# Properties predicted by machine learning for materials that may not exist

When LaPd6SnY2Zn (P-4m2, No. 115) is calculated with ML-DFT (r2SCAN), the lowest bulk plasmon energy is 11.6 eV.
We ran ML-r2SCAN+rVV10 on the cesium sodium lanthanum chloride CsNaLa2Cl8 (R-3, No. 148) and found that its conduction-band effective mass parallel to the ab plane is 32 mₑ.
We ran ML-r2SCAN+rVV10 on the hafnium magnesium titanium nitride HfMg2TiN4 (C2/c, No. 15) and found that its Young's modulus E is 378 GPa.
When MoNi3Pt4 intermetallic (I4/mmm, No. 139) is calculated with ML-DFT (r2SCAN), the density of states at the Fermi level is 0.91 per eV per atom.
We ran ML-DFT (r2SCAN) on CaAg2 (Imma) and found that its imaginary part of the dielectric constant due to interband transitions at 0.5 eV is 47.
When Ta3Fe6NiPd6 intermetallic (I4/m, No. 87) is calculated with ML-DFT (r2SCAN), the lowest principal unscreened plasma frequency is 2.69 eV.
We ran ML-DFT (r2SCAN) on the titanium nickel germanide TiNi5Ge2 (I4_1/amd, No. 141) and found that its Young's modulus E is 188 GPa.
We ran ML-r2SCAN+rVV10 on La3Mg2Sr3Te10Tl2 (R-3m, No. 166) and found that its imaginary part of the dielectric constant due to interband transitions at 3 eV is 6.65.
When AlBiC2Cs2O6 (C2/m, No. 12) is calculated with ML-DFT (r2SCAN), the predicted spin-orbit-corrected direct band-gap energy is 2.85 eV.
When ordered Al0.5Ga0.5Nb (P4/mmm, No. 123) is calculated with ML-DFT (r2SCAN), the real part of the dielectric function at 633 nm is -1.9.
We ran ML-r2SCANh on Cu4GeMg4O16Pd3 (Cm, No. 8) and found that its maximum magnetic moment on an individual atom is 0.71 μB.
We ran ML-r2SCAN+U on the (1 0 -1) face of strontium cobalt vanadium oxide Sr2CoVO6 (P-1, No. 2) and found that its height of occupied surface states above the valence-band maximum (VBM) is 0.265 eV.
When C4H15NO12Si5 (P2_1, No. 4) is calculated with ML-r2SCAN+rVV10 and r2SCAN, the mean energy of the longitudinal polar phonons is 68.9 meV.
When AsO6SbSr (P312, No. 149) (at 300 K) is calculated with ML-DFT (r2SCAN), the c-axis lattice thermal conductivity is 5.3 W/mK.
When Cu4Rh2Zn intermetallic (P4/mmm, No. 123) is calculated with ML-DFT (r2SCAN), the resistivity–mean free path product along the worst axis is 12.6 ×10⁻¹⁶ Ω m².
When an As_Cr center in yttrium chromium oxide YCr3O6 (P2_1/m, No. 11) is calculated with ML-r2SCAN, against HSE06's band edges, the deepest defect level measured from the nearest band edge is 1.37 eV.
When Mg8Pd2Ni3 intermetallic (Cmmm, No. 65) is calculated with ML-DFT (r2SCAN), the R(550 nm) is 61.4 %.
When ZrVMg4 intermetallic (P4/mmm, No. 123) is calculated with ML-DFT (r2SCAN), the magnitude of the spin polarization at the Fermi level is 0.0 %.
When H22Ir4O8Si18 (P-1, No. 2) is calculated with ML-r2SCAN+SOC, the r2SCAN+SOC band gap is 1.80 eV.
We ran ML-DFT (r2SCAN) on the copper rhodium selenide CuRh2Se4 (Fd-3m, No. 227) and found that its imaginary part of the dielectric constant due to interband transitions at 3 eV is 12.3.
When FInPt2Se5 (P2_1/m, No. 11) is calculated with ML-r2SCAN+rVV10, the total magnetic moment per atom is 0.000 μB per atom.
When Pd2HfSn intermetallic (P4/mmm, No. 123) is calculated with ML-DFT (r2SCAN), the imaginary part of the dielectric constant due to interband transitions at 1.25 eV is 24.8.
We ran ML-DFT (r2SCAN) on Au3B (P4/mmm, No. 123) (remark: probably metallic, and in good metals electrons carry most of the heat) and found that its minimum lattice thermal conductivity κ_min is 0.531 W/mK.
We ran ML-r2SCAN+rVV10 on tetragonal BaMoO4(001) grown on tetragonal BaO2(001) and found that its minimum distance across the interface d_min is 2.62 Å.
We ran ML-r2SCAN+U on the lithium nickel oxide Li3NiO4 (Pmn2_1, No. 31) and found that its vibrational Helmholtz energy A_vib at 298 K is 57 meV per atom.
We ran ML-r2SCAN+U on the (1 0 -1) face of yttrium magnesium iron oxide Y2MgFeO6 (P2_1/c, No. 14) (from the bulk band edges) and found that its electron affinity is 4.86 eV.
We ran ML-DFT (r2SCAN) on the (1 2 1) face of PtCo4 intermetallic (I4/m, No. 87) and found that its mean of the two principal surface stresses (tension positive) is 2.57 N/m.
When Y3Nb3Zn11Ga10 intermetallic (C2/m, No. 12) is calculated with ML-DFT (r2SCAN), the unscreened plasma energy of the conduction electrons is 3.07 eV.
We ran ML-DFT (r2SCAN) on Li2O5Si2 (Cm, No. 8) (at 300 K) and found that its ω at 50% κ_ph accumulation is 75.4 cm⁻¹.
When the bismuth iron oxide Bi2FeO6 (C2/c, No. 15) is calculated with ML-DFT (r2SCAN), the widest phononic band gap is 24 cm⁻¹.
We ran ML-r2SCAN+rVV10 on the aluminum gallium sulfide AlGa2S6 (I-42d, No. 122) and found that its mean atomic volume is 22.2 Å3/atom.
When TaW2Au intermetallic (P4/nmm, No. 129) is calculated with ML-DFT (r2SCAN), the L* (CIELAB colour) is 79.2.